Machine-learning estimates for materials that may not exist:

We ran ML-DFT (r2SCAN) on hexagonal Ni2PdAl3 [No. 191] and found that its cohesive energy is 4.7 eV/atom.
We ran ML-DFT (r2SCAN) on cubic Cs2NaP3Mg6S3 [No. 198] and found that its cohesive energy is 3.3 eV/atom.